ML-r2SCAN+rVV10 predicts that HoTl(110) deposited on GaP(100) (remark: this method failed a lab check) has a work of separation of 2.04 J/m².
ML-r2SCAN+rVV10 gives Fm-3m Ca(111) on Pm-3m TmMg(110) (remark: this method failed a lab check) a work of separation of 1.52 J/m².